Rough figures, taken from calculations and perturbed at random.

Question: For S in place of N at the interface of In0.25Ga0.75N on GaN(0001) (2.85×10¹⁴ per cm²), what is the impurity transfer energy from bulk GaN to bulk In₀.₂₅Ga₀.₇₅N in approximate r2SCAN? Answer: about -0.3 eV.
Within the approximate PBE0 approximation, the (+/0) level relative to the valence band maximum for the Mg-Li pair (Mg_Si–Liᵢ) in low quartz (silica) takes the value about 1.7 eV.
Note on Ru in the Cu matrix (T = 600 K): segregation energy at the most favorable site with approximate r2SCAN is -0.1 eV.
What does approximate HSE06 with spin–orbit coupling give for the valence band offset of AlAs₀.₈₁₂₅P₀.₁₈₇₅ with respect to AlAs₀.₅₆₂₅P₀.₄₃₇₅ of AlAs0.8125P0.1875/AlAs0.5625P0.4375 on AlAs0.8125P0.1875(110)? 0.1 eV.
For the n-type Schottky barrier for ZrRuSi on H-terminated diamond(001) (remark: this method failed its lab check), the approximate r2SCAN with HSE06 band edges value is about 4.75 eV.
The approximate r2SCAN value of the (3−/4−) level relative to the valence band maximum for the Ca-Ge pair (Ca_Al–Ge_Al) in alpha-aluminum oxide (remark: some electrons of Ca_Al–Ge_Al(-3) may be the host's own; some electrons of Ca_Al–Ge_Al(-4) may be the host's own) is about 7.22 eV.
The (+/0) level's depth below the conduction band minimum that approximate HSE06 assigns to the Hf-Hf pair (Hf_Al–Hf_Al) in theta-aluminum oxide (C2/m, no. 12) is 0.9 eV.
With approximate r2SCAN, the (2+/0) level relative to the valence band maximum for the H-H pair (Hᵢ–Hᵢ) in rhombohedral perovskite LAO is 2.63 eV.
For O-terminated diamond(110) covered by Y₅Ge₃ (remark: this method failed its lab check), the n-type Schottky barrier expected from approximate r2SCAN with HSE06 band edges is 2.88 eV.
Entry for a film of crystalline TaW on amorphous HfO₂, with 2 interfacial O atoms per nm² (remark: a learned potential made the glass): approximate r2SCAN work of adhesion Wad for rigid separation = 3.12 J/m².
The predicted ideal work of separation for a cubic RbCl(100)/B1 MgO(100) junction, using approximate r2SCAN+rVV10, is 0.36 J/m².
The approximate r2SCAN+rVV10 with HSE06 band edges number for the valence band offset of MgF₂ with respect to CrN of P42/mnm MgF2(100) on Fm-3m CrN(100) is about -6.76 eV.
